The following values are all machine-learning estimates of the named functional's results, rather than calculations or measurements. Some random noise has been added.

In the surrogate r2SCAN description of an interface between Hf3Si2 and Ge(111) containing Ga on the Ge sublattice (remark: an idealized interface), the segregation energy (minimum dopant energy over interface sites minus its energy within the semiconductor) is -0.7 eV.
In surrogate r2SCAN, the solute segregation energy (energy with the dopant at its preferred interface site less that with it in the semiconductor) associated with an interstitial H atom placed at the a-Al0.8Y0.2O1.5-on-Ge(001) interface (remark: an idealized interface; a learned potential made the glass) is about -1.3 eV.
If surrogate r2SCAN is used for Mg at a site normally held by Si at an interface site in the TiB2 (AlB2 type)/Si(111) stack (remark: an idealized interface), the resulting interface segregation energy (lowest-energy interface site minus semiconductor bulk site) is -2.8 eV.
For a single Mg atom replacing Si placed at the NbSi2 (CrSi2 type)-on-SiGe(110) interface (remark: an idealized interface), we find the surrogate r2SCAN dopant segregation energy (best interface site relative to the semiconductor interior, negative if the interface is preferred) to be about -2.2 eV.
This section concerns substitutional S on the Ge site placed at the TaRh3-on-Ge(110) interface (remark: an idealized interface), whose dopant segregation energy (positive if the dopant prefers the semiconductor interior to every interface site) in surrogate r2SCAN is -2.7 eV.
With exchange and correlation described by surrogate r2SCAN, the segregation energy (minimum dopant energy over interface sites minus its energy within the semiconductor) for Mg substituting for Si where NbGe2 meets Si(001) (remark: an idealized interface) is -2.93 eV.
Q: What is the surrogate r2SCAN segregation energy (best interface site versus semiconductor bulk, negative values favour pile-up) for an interstitial Pt atom at an interface site in the NiSi2 (fluorite type)/Si(110) stack (remark: an idealized interface)? A: -0.98 eV.
Q: What is the surrogate r2SCAN segregation energy (final minus initial energy as the dopant leaves the semiconductor interior for the best interface site) for interstitial O at the plane of contact between Re2P and Si(001) (remark: an idealized interface)? A: -1.0 eV.
What does surrogate r2SCAN give for the best-site segregation energy of Te at a site normally held by Si at the interface that Si(001) forms with ZrCr2 (remark: an idealized interface)? -1.6 eV.
The surrogate r2SCAN value of the segregation energy per atom (most stable interface position minus a position inside the semiconductor) for interstitial Na at the junction of Pd5B2 (relaxed from COD 1525620) and Si(111) (remark: an idealized interface) is -2.4 eV.
The segregation energy (minimum dopant energy over interface sites minus its energy within the semiconductor) for the CaAl2/Si(111) interface with an extra Cr atom between lattice sites (remark: an idealized interface), according to surrogate r2SCAN, is -0.9 eV.
Surrogate r2SCAN puts the segregation energy per dopant atom for a substitutional Mg atom at the plane of contact between CaSi (CrB type) and Si(110) (remark: an idealized interface) at -2.0 eV.
